Surrogate-model predictions

When magnesium replacing germanium neighboring antimony replacing silicon (Mg_Ge–Sb_Si) in zinc-blende SiGe (alloy in an ordered configuration) is calculated with ML-estimated HSE06, the binding energy (positive if they attract) (Fermi level at the valence band's top) is 0.74 eV.